Surrogate-model predictions

formula & functional & remark & work of separation [J/m²] \\
\hline
P4/mmm Sr2Nb5O9(001) on P6/mmm ScB2(11-20) & ML-r²SCAN+rVV10 & - & 2 \\
hexagonal AlB2(10-11) deposited on body-centered cubic Ag3PO4(110) & ML-r²SCAN+rVV10 & this method failed a lab check: work of separation & 2.1 \\
Pm-3n Mo3Ge(100) on I4/mcm Mo5Si3(100) & ML-r²SCAN+rVV10 & - & 4.4 \\
diamond-structured C(001)–La(001) interface & ML-r²SCAN+rVV10 & this method failed its lab check & 3 \\
trigonal NiTe2(0001) deposited on tetragonal Y2BiO2(101) & ML-r²SCAN+rVV10 & - & 0.9 \\
monoclinic Nb2Se(001) deposited on tetragonal Pt2Si(101) & ML-r²SCAN+rVV10 & - & 1.6 \\
tetragonal FePt(100) deposited on cubic AgCl(100) & ML-r²SCAN+rVV10 & this method failed a lab check: work of separation & 1.5 \\
Fm-3m PtIn2(110) on P63/mcm Ti5Si3(10-10) & ML-r²SCAN+rVV10 & - & 3 \\
hexagonal Ru2B3(10-11) deposited on body-centered cubic Na(100) & ML-r²SCAN+rVV10 & - & 1.7 \\
AlPO4(10−12)–NiAl(110) interface & ML-r²SCAN+rVV10 & this method failed a lab check: a work of adhesion's change between two substrates & 0.7 \\
half-Heusler NbFeSb(110) deposited on tetragonal Tb2O2Te(103) & ML-r²SCAN+rVV10 & - & 1.4 \\
orthorhombic OsAs2(010) deposited on orthorhombic TlF(001) & ML-r²SCAN+rVV10 & - & 0.6 \\
orthorhombic NbB(111) deposited on face-centered cubic Al(100) & ML-r²SCAN+rVV10 & - & 3.7 \\
CsCl-type TiRe(100) deposited on α-CaF2(110) & ML-r²SCAN+rVV10 & this method failed a lab check: work of separation & 0.8 \\
S-terminated Ti2SC(0001)–TiN(001) interface & ML-r²SCAN+rVV10 & this method has passed no lab check, and failed one on pairs that react & 1.6 \\
3C-Ag(100) deposited on tetragonal MoSi2(101) & ML-r²SCAN+rVV10 & - & 2.4 \\